At the ML-r²SCAN with hybrid band edges level, Si0.7Ti0.3O1.71N0.19/4H-SiC (remark: a learned potential made the glass; this method failed a lab check) shows an electron injection barrier of 1.06 eV.